Machine-learned estimates follow: all values approximate what the named method would give, and none is a calculation or measurement. Some random noise has been added.

This section concerns the Ti interstitial attached to a vacancy whose nearest neighbours include four In in Si (Fd-3m), whose neutral-interstitial binding energy in ML-HSE06 is 1.3 eV.
The predicted defect-defect binding energy for a pair of adjacent defects in Ge (Fd-3m) comprising the Pt-on-Ge substitution and the Ni interstitial (remark: all defects neutral), using ML-HSE06, is 1.36 eV.
Using ML-HSE06, we find that the binding energy (cost of moving the two defects far apart, all species neutral) for a defect pair in SiGe, ordered as zinc blende (the real alloy is random) with an interstitial Zn atom next to Co substituting for Si is 3.1 eV.
For reference, the ML-HSE06 association energy (energy released on pairing, with all species neutral) for the Sn-on-Ge substitution immediately neighbouring the Re_Ge substitutional defect in SiGe (F-43m) is 0.1 eV.
Note on one Sb atom in place of a host Ge atom next to Ta at an interstitial site in SiGe: neutral-pair binding energy (positive when the pair is more stable than its separate neutral parts) with ML-HSE06 is 0.33 eV.
In ML-HSE06, the pairwise binding energy associated with an interstitial Sc atom immediately neighbouring the Ca_Ge substitutional defect in SiGe (remark: all defects neutral) is 2.87 eV.
With ML-HSE06, the interstitial-to-cluster binding energy for a single Se2V defect in Ge (Fd-3m) after capturing an interstitial Ag atom (remark: all defects neutral) is 2.88 eV.
When SiGe (F-43m) with the S_i defect sitting right next to Mn substituting for Ge is treated with ML-HSE06, the complex binding energy (sum of the two neutral formation energies minus that of the neutral pair) is 1.5 eV.
Based on ML-HSE06, the defect binding energy (pair and separate parts all uncharged, positive means bound) for interstitial Cu next to a single Sc interstitial in Si is estimated at 0.61 eV.
Turning to a complex of the B_Si substitutional defect and the Ga-on-Ge substitution at nearest-neighbour separation in SiGe, ordered as zinc blende (the real alloy is random), the ML-HSE06 neutral-state binding energy amounts to -0.16 eV.
For a defect pair in SiGe (F-43m) with a single Sc atom replacing Ge next to the Sc_Si substitutional defect, ML-HSE06 gives the neutral-pair binding energy (positive when the pair is more stable than its separate neutral parts) as 2.6 eV.
Next is the 1NN complex of Zn substituting for Ge with Ca on the Ge sublattice in SiGe (F-43m), where ML-HSE06 puts the binding energy (drop in energy from two distant neutral defects to one neutral pair) at 1.3 eV.
We report the ML-HSE06 binding energy (separated minus paired, all defects neutral) for the Na_i defect as a nearest neighbour of substitutional Be on the Ge site in SiGe as 1.8 eV.
